Neural-network predictions for materials that may not exist (not first-principles results):

cubic HfCuZnCr [F-43m] was studied in ML-r2SCAN meta-GGA, where its energy of cohesion equals 3.9 eV atom⁻¹.